Calculated results with some random noise added

{"compound": "HfO2", "space_group": "Pca21", "system": "complex of Al replacing a Hf atom and a Si atom occupying a Hf site", "method": "approximate HSE06", "complex binding energy for total charge -1 [eV]": 0.79}